Machine-learning estimates, not calculations

formula, functional, remark, W_sep [J/m²]
rhombohedral B13C2(0001)/cubic NdB6(111), estimated r²SCAN+rVV10, -, 3.24
fcc Co(100)/orthorhombic SrBi2Ta2O9(100), estimated r²SCAN+rVV10, this method failed a lab check: work of separation, 1.91
Pcca BiGaO3(010) on Cmc21 Si2N2O(100), estimated r²SCAN+rVV10, -, 0.57
bcc W(111)/cubic PtSn2(111), estimated r²SCAN+rVV10, -, 3.4
Pm-3m FeRh(100) on Im-3m Nb(111), estimated r²SCAN+rVV10, -, 4.52
P-62m Yb3Si5(10-11) on I4/mmm Ba2ZrS4(001), estimated r²SCAN+rVV10, this method failed a lab check: work of separation, 0.84
monoclinic MgWO4(010)/cubic FeS2(100), estimated r²SCAN+rVV10, -, 0.34
Fm-3m PbS(110) on Pm-3m RbAu(100), estimated r²SCAN+rVV10, -, 0.72
tetragonal Ir3Si(101)/hexagonal Nb2GaC(0001), estimated r²SCAN+rVV10, -, 6.28
hexagonal Sr(10-11)/cubic MgPd(110), estimated r²SCAN+rVV10, -, 1.51
tetragonal Ba2Nb5O9(001)/cubic BaSnO3(110), estimated r²SCAN+rVV10, this method failed a lab check: work of separation, 2.04
tetragonal TaO2(100)/orthorhombic Ag2SeO4(001), estimated r²SCAN+rVV10, this method failed a lab check: work of separation, 2.58
antifluorite Na2O(111)/cubic SrTe(100), estimated r²SCAN+rVV10, -, 0.33
cubic RhSi(100)/monoclinic TaON(11-1), estimated r²SCAN+rVV10, this method failed a lab check: work of separation, 1.59
α-Ti3SiC2(0001)/rhombohedral CuInO2(11-20), estimated r²SCAN+rVV10, this method failed a lab check: work of separation, 4.31
CsCl-type NdCd(110)/cubic RuAl(110), estimated r²SCAN+rVV10, -, 3.21
cubic Nb3Al2C(100)/orthorhombic W2C(111), estimated r²SCAN+rVV10, -, 5.25
cubic Nb3Sn(110)/orthorhombic Zr2Se(100), estimated r²SCAN+rVV10, -, 2.64
monoclinic ZrSe3(001)/tetragonal KrF2(101), estimated r²SCAN+rVV10, -, 0.22
cubic LaRh2(100)/orthorhombic InS(100), estimated r²SCAN+rVV10, this method failed a lab check: work of separation, 2.2
tetragonal BaTe2(100)/trigonal Ag2BaS2(0001), estimated r²SCAN+rVV10, -, 0.71
orthorhombic TiSi(001)/orthorhombic BaZnOS(110), estimated r²SCAN+rVV10, this method failed a lab check: work of separation, 2.26
body-centered tetragonal In(110)/hexagonal Ti(10-11), estimated r²SCAN+rVV10, -, 2.74
hexagonal Ta2GaC(0001)/orthorhombic Y3Ge4(001), estimated r²SCAN+rVV10, -, 3.63